These calculated values have been blurred a little, so none is exact.

Here the valence band offset of InSe with respect to PtS₂ for the 2D heterostructure PtS₂/InSe (remark: this method failed a lab check: barrier for holes) is given by approximate r2SCAN+rVV10 with HSE06 band edges as 0.63 eV.
As for interstitial N next to interstitial N in monoclinic HfO2 (P21/c) (remark: N_i can rearrange into a lower defect), the complex binding energy for Nᵢ (q = +2) + Nᵢ (q = +2) ⇌ (Nᵢ–Nᵢ) (q = +4) (positive means attraction) with approximate PBE0 comes out at 0.4 eV.
The table lists the approximate HSE06 E_mig within the (0 0 1) plane for Alᵢ migration in 4H-SiC (P6₃mc, 1+ charge state) as 0.96 eV.
When a substitutional As atom neighboring a substitutional Ga atom (As(Ge)–Ga(Ge)) in diamond-cubic Ge is treated with approximate r2SCAN, the minimum energy found with respect to the nearest pair for charge 0 and defect–defect distance 4.01 Å is 0.07 eV.
Entry for diffusion of O-site N via O vacancies in hexagonal La₂O₃ (P3̄m1, 1+ charge state): approximate HSE06 highest TS energy among impurity hops = about 1.02 eV.
For S in place of Ge or Si at the interface of Si0.75Ge0.25 on Si(110) (1.19×10¹⁴ per cm²) (remark: the alloy is an ordered stand-in), the E(Si site, 5th atomic layer of Si) − E(main interface site) expected from approximate r2SCAN is 0.1 eV.
